These calculated values have been blurred a little, so none is exact

Formula & Space group & System & Method & Remark & Result \\
\hline
monoclinic hafnium oxide & - & complex formed by Ba replacing Hf and an O vacancy & approximate DFT-HSE06 & - & E$_b$ (Ba$_\text{Hf}^{2-}$ + V$_\text{O}^{0}$ -> (Ba$_\text{Hf}$–V$_\text{O}$)$^{2-}$, > 0 is attractive) 0.79 eV \\
ordered Hf$_{0.5}$Zr$_{0.5}$O$_2$ & No. 7 & complex formed by C replacing O and Si replacing Hf, modeled as an ordered alloy & approximate DFT-HSE06 & - & E$_b$ (C$_\text{O}^{+}$ + Si$_\text{Hf}^{0}$ -> (C$_\text{O}$–Si$_\text{Hf}$)$^{+}$, > 0 is attractive) 2.15 eV \\
corundum (alumina) & - & complex formed by Si replacing Al and an Al vacancy & approximate DFT-HSE06 & Si_Al–v_Al(+2) can rearrange into a lower defect; the host may rearrange around Si_Al–v_Al(+2); Si_Al–v_Al can rearrange into a lower defect & (2+/+) defect level above the top of the valence band 0.54 eV \\
hexagonal La2O3 & P-3m1 & N on O's site next to Y on La's site & approximate DFT-HSE06 & a level of Y_La(-1) may be missing & E$_b$ (Fermi level at the conduction band minimum, > 0 is attractive) -0.39 eV \\
4H-SiC & P63mc & vanadium (V, which isn't a vacancy) on Si's site next to a vacancy of Si & approximate DFT-HSE06 & vanadium_Si–v_Si(0) can rearrange into a lower defect; vanadium_Si–v_Si can rearrange into a lower defect; v_Si can rearrange into a lower defect & E$_b$ (neutral pair from neutral constituents, > 0 is attractive) 0.62 eV \\
cubic Y2O3 & Ia-3 & Zr on Y's site next to a vacancy of Y & approximate DFT-HSE06 & the host may rearrange around Zr_Y–v_Y(+2); the host may rearrange around Zr_Y–v_Y(+1) & (2+/+) defect level above the top of the valence band 0.61 eV \\
diamond (carbon) & - & complex formed by a substitutional As impurity and a substitutional O impurity & approximate DFT-HSE06 & As_C–O_C(0) has rearranged away from the named sites & E$_b$ (As$_\text{C}^{+}$ + O$_\text{C}^{-}$ -> (As$_\text{C}$–O$_\text{C}$)$^{0}$, > 0 is attractive) 3.6 eV \\
h-boron nitride & No. 194 & complex formed by Al replacing B and C replacing B & approximate DFT-HSE06 & some electrons of Al_B–C_B(-2) may be the host's own; the host may rearrange around Al_B–C_B(-2); some electrons of Al_B(-2) may be the host's own & E$_b$ (Al$_\text{B}^{2-}$ + C$_\text{B}^{0}$ -> (Al$_\text{B}$–C$_\text{B}$)$^{2-}$, > 0 is attractive) 0.06 eV \\
rocksalt tantalum carbide & - & vacancy-assisted diffusion of substitutional vanadium on Ta sites & approximate DFT-r2SCAN & The lowest form has the vacancy as far from the guest as the definition allows, so they may repel, and be kept together only by the definition & migration barrier for 3D percolation 4.73 eV \\
HfSiO4 & I41/amd & B on Si's site next to F on O's site & approximate DFT-HSE06 & the host may rearrange around F_O(-1) & E$_b$ (B$_\text{Si}^{-}$ + F$_\text{O}^{-}$ -> (B$_\text{Si}$–F$_\text{O}$)$^{2-}$, > 0 is attractive) -0.65 eV \\
monoclinic gallium oxide & - & complex formed by In replacing Ga and an O vacancy & approximate DFT-HSE06 & - & (2+/0) defect level above the top of the valence band 2.71 eV \\
w-aluminum nitride & - & complex formed by B replacing Al and S replacing N & approximate DFT-HSE06 & - & (+/−) defect level above the top of the valence band 5.13 eV \\